Estimated by a model fitted to DFT

Formula	Theory	Remark	Work of separation [J m-2]
cubic MgPd(111) grown on trigonal Li2ZrF6(10-10)	estimated r2SCAN+rVV10	this method failed a lab check: work of separation	0.37
orthorhombic Cs2P3(111) grown on cubic Li2S(111)	estimated r2SCAN+rVV10	-	0.27
tetragonal TaRu(101) grown on monoclinic Bi2O3(10-1)	estimated r2SCAN+rVV10	this method failed a lab check: work of separation	1.95
V-terminated SrVO3(001)/Fe(110) interface	estimated r2SCAN+rVV10	this method has passed no lab check, and failed one on pairs that react	2.37
hexagonal Zr(10-11) grown on orthorhombic Mo2C(111)	estimated r2SCAN+rVV10	-	4.48
I4/mcm Mo2B(001) on Pnma Cr3C2(100)	estimated r2SCAN+rVV10	-	5.6
cubic Rb2PtCl6(100) grown on rhombohedral Sr2NI(0001)	estimated r2SCAN+rVV10	-	0.3
ZnF2(110)/Tl(0001) interface	estimated r2SCAN+rVV10	this method failed a lab check: a work of adhesion's change between two substrates	0.52
cubic HfRu(110) grown on hexagonal CuI(10-10)	estimated r2SCAN+rVV10	this method failed a lab check: work of separation	1.75
tetragonal Hf2Ge(112) grown on cubic ScPd3(100)	estimated r2SCAN+rVV10	-	3.8
cubic TmAu(111) grown on hexagonal Na3As(0001)	estimated r2SCAN+rVV10	this method failed a lab check: work of separation	1.33
cubic Li(110) grown on tetragonal TiAlN2(001) [rock salt (100)]	estimated r2SCAN+rVV10	-	1.45
cubic Nb3Al2C(100) grown on orthorhombic LiC(011)	estimated r2SCAN+rVV10	this method failed a lab check: work of separation	1.69
Fm-3m NiSi2(111) on P6/mmm SrAg5(0001)	estimated r2SCAN+rVV10	-	2.04
cubic CuAu3(100) grown on TaN(10-10) [P-6m2]	estimated r2SCAN+rVV10	-	1.91
C2/c Cu6Sn5(100) on Fm-3m YP(100)	estimated r2SCAN+rVV10	-	1.06